At the ML-DFT (r2SCAN) level, Mg$_2$PdCuCr$_4$ (space group Amm2) shows a reflectance (λ = 650 nm) of 54.0 %.

According to ML-DFT (r2SCAN), Pd$_5$Ni$_6$Ge (space group Immm) has a reflectance (λ = 650 nm) of 68.5 %.